Learned estimates of DFT results for real and hypothetical materials (not first-principles results):

ML-r²SCAN+rVV10 predicts that 1L-WSSe (S side down) on a NbN(100) electrode has a rigid work of separation of 1.1 J/m^2. ML-r²SCAN+rVV10 predicts that 1L-ZrS₂ on a Co(0001) electrode has a rigid work of separation of 1.4 J/m^2. ML-r²SCAN+rVV10 gives 1L-ZrS₂ on a Cu(100) electrode a rigid work of separation of 1.3 J/m^2. ML-r²SCAN+rVV10 gives 1L-SnS₂ on an AuAl₂(111) electrode a rigid work of separation of 3.1 J/m^2. ML-r²SCAN+rVV10 gives 1L-InSe on an Os(101̄0) electrode a rigid work of separation of 3.6 J/m^2. ML-r²SCAN+rVV10 predicts that monolayer GaS on Ag(110) has a rigid work of separation of 0.5 J/m^2. ML-r²SCAN+rVV10 predicts that 1L-WSi₂N₄ on a Pd(110) electrode has a rigid work of separation of 0.8 J/m^2. ML-r²SCAN+rVV10 predicts that 1L-Bi₂Se₃ on a Nb(110) electrode has a rigid work of separation of 5.3 J/m^2.